Values estimated by a neural network for possibly hypothetical materials

Ca2Bi3 in Immm, Bi_i migration, path: the easiest by ML-r2SCAN+rVV10 on a learned potential's paths → activation energy for migration 0.04 eV
YAsTe3 in P63/mmc, Te_i migration, path: the easiest by ML-r2SCAN+rVV10 on a learned potential's paths → activation energy for migration 0.31 eV
ordered Sr3Hf0.5Zr0.5Sn3O8 in R-3, Vac_O migration, ion charge: -2, path: the easiest by ML-HSE06 on a learned potential's paths → activation energy for migration 0.82 eV
MnCr2CoPd10 in Pm-3m, Co migration by the interstitial mechanism, path: the easiest by ML-r2SCAN on a learned potential's paths → activation energy for migration 0.71 eV
BaV2Cr8Bi in P1, Cr_i migration, path: the easiest by ML-r2SCAN on a learned potential's paths → activation energy for migration 0.69 eV
Mg2Mn2GaSbO8 in P21/c, Vac_Ga migration, ion charge: 3, path: the easiest by ML-HSE06 on a learned potential's paths → activation energy for migration 1.53 eV
Hf2AlC in P63/mmc, Al migration by the vacancy mechanism, path: the easiest by ML-r2SCAN on a learned potential's paths → activation energy for migration 0.84 eV
LaHgSn in P63mc, Vac_La migration, path: the easiest by ML-r2SCAN on a learned potential's paths → activation energy for migration 2.10 eV
MgTe2 (magnesium ditelluride) in I4/mcm, Mg_i migration, ion charge: 2, path: the easiest by ML-HSE06 on a learned potential's paths → activation energy for migration 0.30 eV
Ba2Ta2TeO10 in Pbca, Ba migration by the vacancy mechanism, charge: 2, path: the easiest by ML-r2SCAN on a learned potential's paths → activation energy for migration 1.49 eV
Fr2SiB4O9 in C2, O migration by the vacancy mechanism, charge: -2, path: the easiest by ML-r2SCAN on a learned potential's paths → activation energy for migration 0.78 eV
NiWB2O7 in P1, O migration by the vacancy mechanism, charge: -2, path: the easiest by ML-r2SCAN+U on a learned potential's paths → activation energy for migration 1.15 eV